{"formula": "La4Al2O9", "sg": "P21/c", "case": "interstitial O, in the growth that favours it most", "xc": "ML-r2SCAN with HSE06 band edges", "remark": "further charges may be stable", "defect formation energy E^f for a mid-gap Fermi level [eV]": 0.55}